formula  symmetry  method  effective mass of holes [mₑ]
Bi3ScO6  R-3  ML-DFT (r2SCAN)  2.27
AgPSe2  R-3, no. 148  ML-DFT (r2SCAN)  1.56